Machine-learning estimates, not calculations

rhombohedral AlLaO$_3$, tin–strontium complex (Sn$_{\mathrm{Al}}$–Sr$_{\mathrm{La}}$) / estimated HSE06 (remark: shallow levels aren't counted) / charge-state transition level (1+/0) referenced to the VBM 0.08 eV
monoclinic ZrHfO$_4$ in #7, iron–tantalum complex (Fe$_{\mathrm{Hf}}$–Ta$_{\mathrm{Hf}}$), compositionally ordered alloy / estimated HSE06 (remark: shallow levels aren't counted) / charge-state transition level (1-/2-) referenced to the VBM 4.96 eV
zinc-blende CdTe, molybdenum–fluorine complex (Mo$_{\mathrm{Cd}}$–F$_{\mathrm{i}}$) / ML-estimated HSE06 (remark: shallow levels aren't counted) / charge-state transition level (1+/0) referenced to the VBM 0.04 eV
bixbyite In$_2$O$_3$, beryllium–phosphorus complex (Be$_{\mathrm{In}}$–P$_{\mathrm{O}}$) / surrogate HSE06 (remark: shallow levels aren't counted) / charge-state transition level (2+/0) referenced to the VBM 2.36 eV
wurtzite GaN in #186, pair made of gallium-site germanium and an interstitial vanadium atom / ML-HSE06 (remark: shallow levels aren't counted) / charge-state transition level (4+/3+) referenced to the VBM 0.76 eV
o-HfO$_2$ in #29, lanthanum–lutetium complex (La$_{\mathrm{Hf}}$–Lu$_{\mathrm{Hf}}$) / ML-predicted HSE06 (remark: shallow levels aren't counted) / charge-state transition level (0/2-) referenced to the VBM 1.09 eV
2H-AlN, arsenic–yttrium complex (As$_{\mathrm{N}}$–Y$_{\mathrm{Al}}$) / ML-estimated HSE06 (remark: shallow levels aren't counted) / charge-state transition level (3+/2+) referenced to the VBM 0.63 eV
β-Si$_3$N$_4$, manganese–hydrogen complex (Mn$_{\mathrm{Si}}$–H$_{\mathrm{i}}$) / ML-estimated HSE06 (remark: shallow levels aren't counted) / charge-state transition level (0/1-) referenced to the VBM 2.4 eV
hexagonal La2O3 in P-3m1, Zr on La's site next to interstitial Mn / ML-predicted HSE06 (remark: shallow levels aren't counted) / charge-state transition level (5+/4+) referenced to the VBM 1.32 eV
wurtzite ZnO, carbon–magnesium complex (C$_{\mathrm{O}}$–Mg$_{\mathrm{Zn}}$) / ML-estimated HSE06 (remark: shallow levels aren't counted) / charge-state transition level (0/1-) referenced to the VBM 1.94 eV
diamond cubic Si in #227, pair made of a substitutional tin atom and an interstitial vanadium atom / estimated HSE06 (remark: shallow levels aren't counted) / charge-state transition level (1+/0) referenced to the VBM 1.02 eV
anatase TiO$_2$, fluorine–carbon complex (F$_{\mathrm{O}}$–C$_{\mathrm{i}}$) / surrogate HSE06 (remark: shallow levels aren't counted) / charge-state transition level (5+/3+) referenced to the VBM 2.72 eV
alpha-quartz GeO2 in P3121, Y on Ge's site next to interstitial C / estimated HSE06 (remark: shallow levels aren't counted) / charge-state transition level (3+/2+) referenced to the VBM 0.31 eV
zinc-blende GaAs in F-43m, Li on Ga's site next to O on As's site / ML-estimated HSE06 (remark: shallow levels aren't counted) / charge-state transition level (0/1-) referenced to the VBM 0.06 eV
periclase (MgO), carbon–lutetium complex (C$_{\mathrm{Mg}}$–Lu$_{\mathrm{Mg}}$) / ML-HSE06 (remark: shallow levels aren't counted) / charge-state transition level (3-/4-) referenced to the VBM 6.34 eV
Si2N2O in Cmc21, I on O's site next to O on N's site / surrogate HSE06 (remark: shallow levels aren't counted) / charge-state transition level (2+/0) referenced to the VBM 3.46 eV
fluorite CaF$_2$, nitrogen–silicon complex (N$_{\mathrm{F}}$–Si$_{\mathrm{F}}$) / ML-estimated HSE06 (remark: shallow levels aren't counted) / charge-state transition level (5+/4+) referenced to the VBM 1.82 eV
zinc-blende SiGe in F-43m, As on Si's site next to F on Si's site, an ordered alloy / ML-estimated HSE06 (remark: shallow levels aren't counted) / charge-state transition level (2+/1+) referenced to the VBM 0.43 eV
α-Al2O3 in R-3c, B on Al's site next to Sb on Al's site / surrogate HSE06 (remark: shallow levels aren't counted) / charge-state transition level (2+/0) referenced to the VBM 4.5 eV
monoclinic ZrO2 in P21/c, Mg on Zr's site next to Sn on Zr's site / ML-predicted HSE06 (remark: shallow levels aren't counted) / charge-state transition level (2-/4-) referenced to the VBM 4.45 eV
quartz (SiO$_2$) in #154, gallium–antimony complex (Ga$_{\mathrm{O}}$–Sb$_{\mathrm{Si}}$) / ML-estimated HSE06 (remark: shallow levels aren't counted) / charge-state transition level (1+/0) referenced to the VBM 2.93 eV
hafnon (HfSiO$_4$), nickel–phosphorus complex (Ni$_{\mathrm{Si}}$–P$_{\mathrm{O}}$) / ML-predicted HSE06 (remark: shallow levels aren't counted) / charge-state transition level (2+/1+) referenced to the VBM 2.38 eV
cubic GaP, chlorine–iron complex (Cl$_{\mathrm{i}}$–Fe$_{\mathrm{i}}$) / ML-predicted HSE06 (remark: shallow levels aren't counted) / charge-state transition level (0/1-) referenced to the VBM 1.55 eV
3C-SiC in F-43m, Ge on C's site next to Sn on Si's site / surrogate HSE06 (remark: shallow levels aren't counted) / charge-state transition level (1+/0) referenced to the VBM 0.47 eV